ML-r2SCAN gives N4Sc2TiW [No. 59] a modulus of elasticity in shear of 200 GPa.

ML-r2SCAN gives AlPd2 [No. 139] a modulus of elasticity in shear of 53 GPa.

ML-r2SCAN gives Co6SiTa6 [No. 194] a modulus of elasticity in shear of 119 GPa.

ML-r²SCAN+U gives NdO3Zr [No. 62] a modulus of elasticity in shear of 70 GPa.

ML-r2SCAN gives BeNa2O4Si [No. 29] a modulus of elasticity in shear of 57 GPa.

ML-r²SCAN+rVV10 gives NaGaCl4 (sodium tetrachlorogallate) [No. 14] a modulus of elasticity in shear of 6.2 GPa.

ML-r2SCAN predicts that Al2O6TiZn [No. 14] has a modulus of elasticity in shear of 88 GPa.

ML-r²SCAN+rVV10 predicts that S15Sc14Se6 [No. 11] has a modulus of elasticity in shear of 35.9 GPa.

ML-r2SCAN gives AgO8SrW2 [No. 2] a modulus of elasticity in shear of 35.1 GPa.

ML-r2SCAN predicts that As4Ca2Rh3 [No. 69] has a modulus of elasticity in shear of 30.6 GPa.

ML-r2SCAN predicts that BaLaMnO6V [No. 164] has a modulus of elasticity in shear of 61 GPa.

ML-r²SCAN+U+rVV10 predicts that K2O11Ti5 [No. 139] has a modulus of elasticity in shear of 54 GPa.

ML-r²SCAN+D4 predicts that Br6Na2Te [No. 148] has a modulus of elasticity in shear of 6.5 GPa.

ML-r2SCAN predicts that CaO6TeZr [No. 163] has a modulus of elasticity in shear of 50 GPa.

ML-r2SCAN predicts that Al3BS [No. 194] has a modulus of elasticity in shear of 59 GPa.

ML-r2SCAN predicts that Cd4Ge2MnSe3Te4 [No. 156] has a modulus of elasticity in shear of 16.1 GPa.